However they are worded, all statements below give machine-learned estimates of the named method's results, not calculations or measurements. Some random noise has been added.

For the relaxed separation work for In (101) on HfO2 (101) (tetragonal zirconia type) with 1.2e15 atoms/cm² of titanium where the two meet (remark: not checked against measurements), the surrogate DFT-r2SCAN value is 2.3 J m-2.
With exchange and correlation described by surrogate r2SCAN+rVV10, the relaxed work of separation for Pt (111) deposited over phosphorus impurities at 9.0e14 cm⁻² on B-terminated aluminium diboride-type TiB2 (0001) (remark: this method has passed no lab check, and failed one on pairs that react) is 2.4 J m-2.
The table lists the surrogate r2SCAN+rVV10 relaxed separation work (lower of the values for leaving the impurity on the film or on the substrate) for rock salt-type ZrN (001) coated with Sn (100), with 7.6 atoms/nm² of sulfur at the boundary (remark: this method has passed no lab check, and failed one on pairs that react) as about 1.0 J m-2.
If you need the film-substrate work of separation (including relaxation, with the impurity remaining on the surface where it is more stable) for the interface between Sn (100) and litharge-type SnO (001) containing 6.2 sulfur atoms per square nanometre (remark: not checked against measurements), surrogate DFT-r2SCAN gives 0.0 J m-2.
For the film-substrate work of separation (including relaxation, with the impurity remaining on the surface where it is more stable) for the Pt (111)/rutile-type RuO2 (110) interface with a sheet density of 6.4e14 hydrogen atoms per cm² (remark: not checked against measurements), the surrogate DFT-r2SCAN value is 0.72 J m-2.
Going by surrogate r2SCAN+rVV10, the film-substrate work of separation (including relaxation, with the impurity remaining on the surface where it is more stable) for Ga (010) on Al2O3 (01-12) (corundum type) with oxygen impurities at 1.2e15 cm⁻² where the two meet (remark: this method failed a lab check: a work of adhesion's change between two substrates) should be 2.5 J m-2.
Q: What is the surrogate r2SCAN+rVV10 work of separation after relaxation for the Rh (111)/olivine-type BeAl2O4 (100) boundary decorated with 6.2e14 boron atoms per square centimetre (remark: this method failed a lab check: a work of adhesion's change between two substrates)? A: 2.6 J m-2.
Evaluating the work of separation (relaxed, with the impurity staying on whichever surface gives the lower energy) for the CuPd (110)/fluorite-type PbF2 (111) interface with 1.2e15 atoms/cm² of sulfur (remark: this method failed a lab check: a work of adhesion's change between two substrates) with surrogate r2SCAN+rVV10 gives about 0.5 J m-2.
The value we adopt for the surrogate r2SCAN+rVV10 film-substrate work of separation (including relaxation, with the impurity remaining on the surface where it is more stable) of the Nb (110)/ζ-Fe2N-type Mo2C (111) boundary decorated with nitrogen impurities at 1.3e15 cm⁻² (remark: this method has passed no lab check, and failed one on pairs that react) is about 1.45 J m-2.
Surrogate r2SCAN+rVV10 work of adhesion (energy per area to part the interface into relaxed surfaces, leaving the impurity where the energy is lower) for Pt (111) bonded to SiO2 (001) (α-cristobalite type) with 7.0 oxygen atoms per square nanometre in between (remark: this method failed a lab check: a work of adhesion's change between two substrates): 1.65 J m-2.
The entry for an overlayer of Y (0001) on anti-CdI2-type Ta2C (01-11) with chlorine at 1.17 monolayer coverage at the buried interface (remark: not checked against measurements) records the surrogate DFT-r2SCAN interfacial work of separation (both surfaces relaxed, impurity retained by the one that binds it more strongly) as 0.4 J m-2.
Evaluating the relaxed film-substrate work of separation for the In (101)-on-aluminium diboride-type ScB2 (10-11) interface carrying hydrogen at a coverage of 0.89 ML (remark: not checked against measurements) with surrogate DFT-r2SCAN gives 0.0 J m-2.
For the Bi (0001)/rhombohedral oxyfluoride-type YOF (0001) stack with 1.71 ML of aluminum between the layers (remark: not checked against measurements), the relaxed interfacial work of separation at the surrogate DFT-r2SCAN level of theory is 0.48 J m-2.
At the surrogate DFT-r2SCAN level, the relaxed work of separation for Mg (0001) in contact with B-terminated aluminium diboride-type VB2 (0001) across an interface containing carbon at an areal density of 5.0 nm^-2 (remark: not checked against measurements) is about 2.18 J m-2.
